Machine-learning estimates, not calculations

[surrogate HSE06] 4H-SiC, Mg substituting for Si beside an As_Si substitution (remark: shallow levels aren't counted): distance of the 0/-1 level below the conduction band = 2.34 eV